Estimated by a model fitted to DFT

When AlB2-type YSi2 (10-10) grown on cubic NaBr (100) is calculated with ML-estimated r2SCAN+rVV10 (remark: this method failed a lab check: work of separation), the work of separation (WoS) is 0.4 J m⁻².

We ran ML-estimated r2SCAN+rVV10 on tetragonal W5Si3 (101) grown on CsCl-type NdCd (111) and found that its work of separation (WoS) is 3.2 J m⁻².